Predictions of a model fitted to DFT (not calculations).

Calculations on Al(001) on top of S-ended Ti₂SC(0001) with ML-r2SCAN+rVV10 (remark: this method failed a lab check) yield a work of separation of 1.63 J/m².